Compound; Space group; Case; Theory; Result
tetragonal SrCa₂AsN; P4/mmm; at T = 300 K; ML-DFT (r2SCAN); isotopically pure κph 3.8 W/m-K
LuSO3; P-31m; -; ML-DFT (r2SCAN); lattice contribution to the thermal conductivity at 300 K (directional average, single isotope per element, r2SCAN + BTE) 4.5 W/m-K
monoclinic ZnAl₂SiO₆; C2/c; at T = 300 K; ML-DFT (r2SCAN); isotopically pure κph 4.5 W/m-K
tetragonal Mg₂PbSiAs₄; I-4; -; ML-r2SCAN+rVV10; lattice contribution to the thermal conductivity at 300 K (directional average, single isotope per element, r2SCAN + BTE) 8.5 W/m-K
K3Li3Be3GeS8; P-1; -; ML-r2SCAN+rVV10; lattice contribution to the thermal conductivity at 300 K (directional average, single isotope per element, r2SCAN + BTE) 1.13 W/m-K
triclinic Sc₄Ge₃Se₁₂; P-1; -; ML-DFT (r2SCAN); lattice contribution to the thermal conductivity at 300 K (directional average, single isotope per element, r2SCAN + BTE) 1.19 W/m-K
BaCaAg2As2; P-3m1; at 300 K; ML-r2SCAN+rVV10; isotopically pure κph 2.01 W/m-K
Ca2MoO4; Pbam; -; ML-DFT (r2SCAN); lattice contribution to the thermal conductivity at 300 K (directional average, single isotope per element, r2SCAN + BTE) 9.7 W/m-K